Machine-learning estimates, not calculations

Im-3m W(110) on Cmmm CdUO4(010) by surrogate r²SCAN+rVV10 (remark: this method failed a lab check: work of separation) -> work of separation 2.1 J m⁻²
Ta2Te3(20-1) on a NaYS2(0001) substrate by surrogate r²SCAN+rVV10 (remark: this method failed a lab check: work of separation) -> work of separation 0.34 J m⁻²
YB4(100) on a BaH2(001) substrate by surrogate r²SCAN+rVV10 (remark: this method failed a lab check: work of separation) -> work of separation 2.5 J m⁻²
Sr2SnS4(010) on a ScBO3(10-14) substrate by surrogate r²SCAN+rVV10 -> work of separation 0.54 J m⁻²
TaS2(0001) on a NbIr3(100) substrate by surrogate r²SCAN+rVV10 -> work of separation 2.87 J m⁻²
Fm-3m Au(111) on P6/mmm ThNi2(10-11) by surrogate r²SCAN+rVV10 -> work of separation 2.96 J m⁻²
F-43m BeSe(110) on F-43m ErAuSn(110) by surrogate r²SCAN+rVV10 -> work of separation 1.03 J m⁻²
P21/m TaSe3(001) on P63/mmc AuSn(10-11) by surrogate r²SCAN+rVV10 -> work of separation 0.77 J m⁻²
Fm-3m Th(111) on I-42m Cu2ZnSiTe4(001) by surrogate r²SCAN+rVV10 (remark: this method failed a lab check: work of separation) -> work of separation 1.64 J m⁻²
La(001) deposited on LaOBr(001) by surrogate r²SCAN+rVV10 (remark: this method failed a lab check: a work of adhesion's change between two substrates) -> work of separation 0.62 J m⁻²
Fd-3m PrPt2(111) on Fm-3m Li2Te(111) by surrogate r²SCAN+rVV10 (remark: this method failed a lab check: work of separation) -> work of separation 1.08 J m⁻²
Ti9Se2(010) on a Ta4N5(001) substrate by surrogate r²SCAN+rVV10 -> work of separation 2.48 J m⁻²
CuAl2(110) on a CaO2H2(0001) substrate by surrogate r²SCAN+rVV10 (remark: this method failed a lab check: work of separation) -> work of separation 0.77 J m⁻²
Fm-3m Pt(111) on P63mc ZnO(0001)B by surrogate r²SCAN+rVV10 (remark: this method failed a lab check: work of separation) -> work of separation 1.84 J m⁻²
Ca(110) on a FeNi(001) substrate by surrogate r²SCAN+rVV10 -> work of separation 2.23 J m⁻²
Pb(110) on a BaAl2O4(0001) substrate by surrogate r²SCAN+rVV10 (remark: this method failed a lab check: work of separation) -> work of separation 0.6 J m⁻²
Pt2Si(112) on a SrTl(110) substrate by surrogate r²SCAN+rVV10 -> work of separation 2.72 J m⁻²
Pd7Se4(110) on a Be2C(111) substrate by surrogate r²SCAN+rVV10 (remark: this method failed a lab check: work of separation) -> work of separation 1.6 J m⁻²
LiGa(111) on a Na2O(111) substrate by surrogate r²SCAN+rVV10 (remark: this method failed a lab check: work of separation) -> work of separation 0.86 J m⁻²
Al(001) on TiB(101) (FeB structure) by surrogate r²SCAN+rVV10 (remark: this method has passed no lab check, and failed one on pairs that react) -> work of separation 3.31 J m⁻²
SrV2O6(100) on a PtS2(0001) substrate by surrogate r²SCAN+rVV10 -> work of separation 0.19 J m⁻²
Pd2B(101) on a B6O(01-12) substrate by surrogate r²SCAN+rVV10 (remark: this method failed a lab check: work of separation) -> work of separation 2.85 J m⁻²
IrO2(100) on a Ga2Se3(010) substrate by surrogate r²SCAN+rVV10 (remark: this method failed a lab check: work of separation) -> work of separation 1.3 J m⁻²
GaBO3(10-14) on a KBr(100) substrate by surrogate r²SCAN+rVV10 -> work of separation 0.42 J m⁻²